ML estimates for known or invented materials (not simulated directly):

NaSr3Ni3AgRh (Cmcm)
functional: ML-DFT (r2SCAN)
plasma frequency: 2.39 eV

Mg3PdCu2 (P-3m1)
functional: ML-DFT (r2SCAN)
plasma frequency: 7.76 eV